Predictions of a model fitted to DFT.

intermetallic Sc3VIn2 (space group P-3m1) by ML-r2SCAN → CIE 1976 lightness 75.8
calcium ruthenium silicide CaRuSi3 (space group I4mm) by ML-r2SCAN → CIE 1976 lightness 80.8
Sr2Al12Zn2Sn3Pt4 (space group Cm) by ML-r2SCAN → CIE 1976 lightness 78.9
strontium magnesium indium germanide SrMg2InGe (space group P4/nmm) by ML-r2SCAN → CIE 1976 lightness 74.9
intermetallic TiRh5 (space group P4/mmm) by ML-r2SCAN → CIE 1976 lightness 87.6
intermetallic KPdAu2 (space group P4/mmm) by ML-r2SCAN → CIE 1976 lightness 73.7
Sc7Au3Se2 (space group Cmmm) by ML-r2SCAN → CIE 1976 lightness 71.1
intermetallic Y3Ni2Ga4 (space group Fm-3m) by ML-r2SCAN → CIE 1976 lightness 78.0
Li5La4Mg6TaSn6B2 (space group P4/nmm) by ML-r2SCAN → CIE 1976 lightness 75.5
hafnium zirconium nickel sulfide Hf7Zr14Ni9S42 (space group R3m) by ML-r2SCAN → CIE 1976 lightness 65.0
bismuth aluminum silicide Bi4Al2Si5 (space group P2/m) by ML-r2SCAN → CIE 1976 lightness 78.5
intermetallic LaSc2Pt2 (space group P63mc) by ML-r2SCAN → CIE 1976 lightness 78.1
scandium aluminum antimonide ScAl6Sb (space group P4/mmm) by ML-r2SCAN → CIE 1976 lightness 89.5
intermetallic Mg9AgIn2 (space group P4/mmm) by ML-r2SCAN → CIE 1976 lightness 93.4
Zr6ZnNi (space group P4/mmm) by ML-r2SCAN → CIE 1976 lightness 82.4
intermetallic ZrTi2Pt9 (space group P4/mmm) by ML-r2SCAN → CIE 1976 lightness 82.3
intermetallic Y3Ag8 (space group Im-3m) by ML-r2SCAN → CIE 1976 lightness 82.9
SiNb3Hf4 (space group Pmmm) by ML-r2SCAN → CIE 1976 lightness 79.4
barium ruthenium rhodium phosphide BaRuRhP2 (space group I-4m2) by ML-r2SCAN → CIE 1976 lightness 71.1
Zr2AgB2 (space group P4/mbm) by ML-r2SCAN → CIE 1976 lightness 72.6
intermetallic Pt2TaIn (space group P4/mmm) by ML-r2SCAN → CIE 1976 lightness 76.9
CrNiRhPt (space group Pmmm) by ML-r2SCAN → CIE 1976 lightness 85.2
intermetallic Ni5Rh2 (space group C2/c) by ML-r2SCAN → CIE 1976 lightness 86.6
intermetallic Ba4RhAgMg2 (space group P-6m2) by ML-r²SCAN+rVV10 → CIE 1976 lightness 78.5